Approximate values from a learned model for known or invented materials (not first-principles results):

With an ML model of a dielectric-dependent hybrid + spin-orbit coupling, we obtain for LaInO3/Ba0.5Sr0.5HfO3 on a (001) LaScO3 substrate (remark: this method failed a lab check) a band offset CBM(second layer) − CBM(first layer) of 0.4 eV.
Calculations on Ru2Mg5N6 [#15] with ML-hybrid DFT (HSE06) yield an estimated energy band gap of 0.3 eV.
Calculations on orthorhombic Zr2Se(100) deposited on B1 LuN(100) with ML-r²SCAN+rVV10 (remark: this method failed a lab check) yield an ideal work of separation (W_sep) of 1.3 J/m2.
Calculations on the (11-1) MgBa2O3 surface [#15] with ML-DFT (r2SCAN) yield a surface energy σ of 0.8 J/m2.
With ML-r²SCAN+rVV10, we obtain for C10H22Br2N2 [C2/c] a m_e* of 1.4 mₑ.
With ML-DFT (r2SCAN), we obtain for Re2CrO8 [#59] a shear modulus of 33 GPa.
Calculations on IrGe on SiGe(110) with ML-r²SCAN with HSE06 band edges (remark: this method failed a lab check) yield an electron Schottky barrier of 0.8 eV.
With ML-r²SCAN+rVV10 with HSE06 band edges, we obtain for tetragonal Cu2ZnGeS4(001)/orthorhombic Ag2SeO4(001) a band offset VBM(film) − VBM(substrate) of 1.1 eV.
Calculations on RbB4CN3 [#166] with ML-DFT (r2SCAN) yield a total (electronic + ionic) dielectric constant of 8.
Calculations on OsRa2O6 [#225] with ML-DFT (r2SCAN) (remark: without LO-TO splitting) yield a highest optical phonon frequency at Γ of 810 1/cm.
With ML-DFT (r2SCAN), we obtain for Y4Au2Ba [#65] a bulk modulus K of 41 GPa.
Calculations on a-(SrO)0.85(SiO2)0.15 with ML-r²SCAN with HSE06's shift (remark: a learned potential made the glass; this method failed a lab check) yield an estimated Tauc optical gap of 4.2 eV.
Calculations on a-Si0.83Ti0.13Ta0.04O1.444N0.384 with ML-DFT (r2SCAN) (remark: a learned potential made the glass) yield an E_form of -2.5 eV per atom.
With ML-DFT (r2SCAN), we obtain for the YGa/Cd2SeTe(110) interface a specific interfacial energy of -1.0 J/m2.
With ML-DFT (r2SCAN), we obtain for SnSc3N2 [#194] a Drude plasma energy ħΩ_p of 3.9 eV.
With ML-r²SCAN with HSE06 band edges, we obtain for Au5Sn on CdTe(110) (remark: this method failed a lab check) an electron Schottky barrier of 0.3 eV.
With ML-r²SCAN+rVV10, averaged at 300 K, we obtain for SnKO2 [#14] a mean hole effective mass m_h* of 2.7 mₑ.
With ML-hybrid DFT (HSE06), we obtain for Bi3TaO8 [P-1] a formation enthalpy of -1.6 eV per atom.
Calculations on orthorhombic Ni3B(011)/tetragonal AgIn5Se8(001) with ML-r²SCAN+rVV10 with HSE06 band edges (remark: this method failed a lab check) yield an electron Schottky barrier of 0.4 eV.
Calculations on the (010) FeMn2Ba8N8 surface [#12] with ML-DFT (r2SCAN) yield a surface energy σ of 0.5 J/m2.
With ML-r²SCAN with HSE06 band edges, we obtain for B on the Si site in RuFeTiSi [#216] (remark: further charges may be stable) a (0/−1) charge transition level above the VBM of 0.0 eV.
Calculations on Hg0.6875Mg0.3125S/Hg0.375Mg0.625S on a (001) MgTe0.3125Se0.6875 substrate with ML-HSE06 + spin-orbit coupling (remark: this method failed a lab check) yield a band offset CBM(second layer) − CBM(first layer) of 0.6 eV.
Calculations on a dilute Co solute in platinum (Pt) [#194] with ML-DFT (r2SCAN) yield an enthalpy of dissolution of the solute from its elemental form of -0.7 eV.
Calculations on Y6SeO12 [#148] with ML-hybrid DFT (HSE06) yield an estimated energy band gap of 3.7 eV.